# Predictions of a model fitted to DFT for known or invented materials (not calculations)

Within ML-r2SCAN+rVV10 with HSE06 band edges, the BaO-terminated BaTiO$_3$(001) (cubic perovskite structure)/Pd(001) interface is found to have a Φ$_{Bn}$ of 1.83 eV.
Ga(010) on PbF2(110) (fluorite structure) was studied in ML-r2SCAN+rVV10 with HSE06 band edges, where its Φ$_{Bn}$ equals 2.18 eV.
Pb(111) on LaScO3(100) (orthorhombic perovskite structure) was studied in ML-r2SCAN+rVV10 with HSE06 band edges, where its Φ$_{Bn}$ equals 2.36 eV.
Within ML-r2SCAN+rVV10 with HSE06 band edges, the SrHfO$_3$(001) (orthorhombic perovskite structure)/Ir(111) interface is found to have a Φ$_{Bn}$ of 2.63 eV.
W(110) on La2O3(0001) (A-type sesquioxide structure) was studied in ML-r2SCAN+rVV10 with HSE06 band edges, where its Φ$_{Bn}$ equals 1.45 eV.
the Nb$_2$O$_5$(110) (B-type pentoxide structure)/AgMg(110) interface was studied in ML-r2SCAN+rVV10 with HSE06 band edges, where its Φ$_{Bn}$ equals 0.46 eV.
the SrO-terminated SrTiO$_3$(001) (cubic perovskite structure)/TiAl(101) interface was studied in ML-r2SCAN+rVV10 with HSE06 band edges, where its Φ$_{Bn}$ equals 0.04 eV.
Within ML-r2SCAN+rVV10 with HSE06 band edges, the GeO$_2$(100) (rutile structure)/Pd(001) interface is found to have a Φ$_{Bn}$ of 0.01 eV.